# ML estimates for possibly hypothetical materials (not first-principles results)

| Compound | Space group | Method | Elastic constant C66 [GPa] |
|---|---|---|---|
| calcium tetrafluoroborate | C2/m, no. 12 | ML-r²SCAN+rVV10 | 7.1 |
| ordered LuGa₀.₅Al₀.₅ | Cmcm, no. 63 | ML-DFT (r2SCAN) | 49.2 |
| Se13Pt3 | Amm2 | ML-DFT (r2SCAN) | 17.7 |
| Ba6Sr2EuIn3Cl28 | Cm | ML-r²SCAN+rVV10 | 12.3 |
| SrPb₂UO₆ | P2₁/c, no. 14 | ML-DFT (r2SCAN) | 27.7 |
| Cu3SbTe4 | Pmn21 | ML-r²SCAN+rVV10 | 21.6 |
| CuCa₂AlTe₄ | Pmn2₁, no. 31 | ML-r²SCAN+rVV10 | 15.6 |
| Sr₅Mg₁₂Bi₉P₉ | Fdd2, no. 43 | ML-r²SCAN+rVV10 | 25.7 |
| MgAl₆Se₄(PSe₄)₄ | P1̄, no. 2 | ML-DFT (r2SCAN) | 10.5 |
| Ca₄Ga₇AlO₁₆ | C2/c, no. 15 | ML-DFT (r2SCAN) | 45.9 |
| Ba₄Sr₂Zn₃Se₉F₆ | P2₁/c, no. 14 | ML-DFT (r2SCAN) | 23.5 |
| Ta₂ZrFe₅B₂ | P4/mbm, no. 127 | ML-DFT (r2SCAN) | 165.6 |
| C₂H₅N₃NaO₄PS | P1̄, no. 2 | ML-r²SCAN+rVV10 | 10.2 |
| Ca₂FeCoN₆ | P4/nmm, no. 129 | ML-DFT (r2SCAN) | 47.6 |
| lithium hafnate | C2/c, no. 15 | ML-DFT (r2SCAN) | 84.4 |
| Co3Ag2Zn | P4/mmm | ML-DFT (r2SCAN) | 51.1 |
| La₅In₂Bi₂ | Cmce, no. 64 | ML-r²SCAN+rVV10 | 20.1 |
| Ir2MnSiTe3Se | Fmm2 | ML-r²SCAN+rVV10 | 39.8 |
| Ta₄W₃In | P4/mmm, no. 123 | ML-DFT (r2SCAN) | 85.1 |
| LiMgH3 | Pnma | ML-DFT (r2SCAN) | 36.0 |
| Y4Ga12Cu2SiAu | P1 | ML-DFT (r2SCAN) | 50.2 |
| LaSc₂₆Bi₁₃ | P4mm, no. 99 | ML-r²SCAN+rVV10 | 51.8 |
| Ca₃InGa₂P₃ | I4̄2d, no. 122 | ML-DFT (r2SCAN) | 34.9 |
| LaNb₂O₄ | Pnnm, no. 58 | ML-DFT (r2SCAN) | 64.0 |